Surrogate-model predictions

- Pd(111) on B-ended TiB2(0001) (aluminium diboride structure): ML-predicted r2SCAN+rVV10 (remark: this method has passed no lab check, and failed one on pairs that react) reversible work per unit area to separate the interface into two free surfaces 4.5 J m-2
- tetragonal dimolybdenum boride (211) on tetragonal bismuth oxybromide (001): ML-predicted r2SCAN+rVV10 (remark: this method failed a lab check: work of separation) work per unit area to separate the interface into two free surfaces 0.66 J m-2
- tetragonal magnesium silicon arsenide (100) on rhombohedral CaSnF6(01-12): ML-predicted r2SCAN+rVV10 work per unit area to separate the interface into two free surfaces 0.78 J m-2
- tetragonal tellurium dioxide (101) on tetragonal lanthanum oxychloride (001): ML-predicted r2SCAN+rVV10 work per unit area to separate the interface into two free surfaces 0.29 J m-2
- P63/mmc Ti3Al(0001) on Pm-3m PrMg(110): ML-predicted r2SCAN+rVV10 work per unit area to separate the interface into two free surfaces 2.44 J m-2
- P-62m Pt2Ge(10-10) on Pmc21 AlInN2(010) [wurtzite (10-10)]: ML-predicted r2SCAN+rVV10 (remark: this method failed a lab check: work of separation) work per unit area to separate the interface into two free surfaces 2.43 J m-2
- cubic Sr3SnO(100) on trigonal Sb2Te(0001): ML-predicted r2SCAN+rVV10 work per unit area to separate the interface into two free surfaces 1.21 J m-2
- trigonal Sb2Te(0001) on hexagonal SrAg5(0001): ML-predicted r2SCAN+rVV10 work per unit area to separate the interface into two free surfaces 1.04 J m-2
- C40 tantalum digermanide (10-10) on cubic V3Sn(110): ML-predicted r2SCAN+rVV10 work per unit area to separate the interface into two free surfaces 5.17 J m-2
- WC-type molybdenum phosphide (10-11) on B2 YAg(110): ML-predicted r2SCAN+rVV10 work per unit area to separate the interface into two free surfaces 3 J m-2
- c-BN(100) on cubic rubidium auride (100): ML-predicted r2SCAN+rVV10 work per unit area to separate the interface into two free surfaces 0.99 J m-2
- hexagonal chromium aluminum carbide (0001) on cubic cadmium sulfide (110): ML-predicted r2SCAN+rVV10 (remark: this method failed a lab check: work of separation) work per unit area to separate the interface into two free surfaces 2.44 J m-2
- B2 HoRh(110) on bcc sodium(110): ML-predicted r2SCAN+rVV10 work per unit area to separate the interface into two free surfaces 1.08 J m-2
- β-Mo2N(101) on trigonal platinum diselenide (0001): ML-predicted r2SCAN+rVV10 work per unit area to separate the interface into two free surfaces 2.3 J m-2
- NaCl-type ThGe(100) on hexagonal titanium(10-10): ML-predicted r2SCAN+rVV10 work per unit area to separate the interface into two free surfaces 2.86 J m-2
- Pm-3m HfRu(100) on Im-3m W(100): ML-predicted r2SCAN+rVV10 work per unit area to separate the interface into two free surfaces 7.64 J m-2
- orthorhombic Hf3AlN(010) on cubic copper tantalum selenide (110): ML-predicted r2SCAN+rVV10 (remark: this method failed a lab check: work of separation) work per unit area to separate the interface into two free surfaces 2.59 J m-2
- β-Ta2N(0001) on fcc palladium(110): ML-predicted r2SCAN+rVV10 work per unit area to separate the interface into two free surfaces 5.5 J m-2
- hexagonal rhenium(10-10) on monoclinic Sr2Ru3O10(100): ML-predicted r2SCAN+rVV10 work per unit area to separate the interface into two free surfaces 2.52 J m-2
- orthorhombic Y3Ge5(011) on rhombohedral alumina(11-23): ML-predicted r2SCAN+rVV10 (remark: this method failed a lab check: work of separation) work per unit area to separate the interface into two free surfaces 1.65 J m-2
- cubic lanthanum dihydride (111) on tetragonal Th2N2Te(101): ML-predicted r2SCAN+rVV10 (remark: this method failed a lab check: work of separation) work per unit area to separate the interface into two free surfaces 0.85 J m-2
- hexagonal tungsten carbide (11-20) on monoclinic aluminum niobate (20-1): ML-predicted r2SCAN+rVV10 (remark: this method failed a lab check: work of separation) work per unit area to separate the interface into two free surfaces 1.22 J m-2
- orthorhombic lead zirconate (100) on rhombohedral sodium yttrium sulfide (10-14): ML-predicted r2SCAN+rVV10 work per unit area to separate the interface into two free surfaces 0.76 J m-2
- Zn(0001) on WO3(010) (monoclinic tungsten trioxide structure): ML-predicted r2SCAN+rVV10 (remark: this method failed a lab check: a work of adhesion's change between two substrates) reversible work per unit area to separate the interface into two free surfaces 0.58 J m-2
- tetragonal Ta2Se(001) on hexagonal dihafnium sulfide (10-12): ML-predicted r2SCAN+rVV10 work per unit area to separate the interface into two free surfaces 1.94 J m-2
- iron(110)/lead fluoride (110): ML-predicted r2SCAN+rVV10 (remark: this method failed a lab check: a work of adhesion's change between two substrates) reversible work per unit area to separate the interface into two free surfaces 1.01 J m-2
- fcc nickel(110) on tetragonal SrGa4(112): ML-predicted r2SCAN+rVV10 work per unit area to separate the interface into two free surfaces 3.15 J m-2
- AgMg(110)/niobium disilicide (0001): ML-predicted r2SCAN+rVV10 (remark: this method has passed no lab check, and failed one on pairs that react) reversible work per unit area to separate the interface into two free surfaces 2.29 J m-2
- bcc chromium(100) on cubic magnesium sulfide (100): ML-predicted r2SCAN+rVV10 (remark: this method failed a lab check: work of separation) work per unit area to separate the interface into two free surfaces 1.07 J m-2
- orthorhombic AuSn4(010) on tetragonal tantalum phosphide (001): ML-predicted r2SCAN+rVV10 work per unit area to separate the interface into two free surfaces 2.98 J m-2
- CsCl-type SmRh(111) on tetragonal molybdenum dioxide (101): ML-predicted r2SCAN+rVV10 work per unit area to separate the interface into two free surfaces 3.41 J m-2
- copper(001)/Ti-terminated calcium titanate (010): ML-predicted r2SCAN+rVV10 (remark: this method failed a lab check: a work of adhesion's change between two substrates) reversible work per unit area to separate the interface into two free surfaces 1.18 J m-2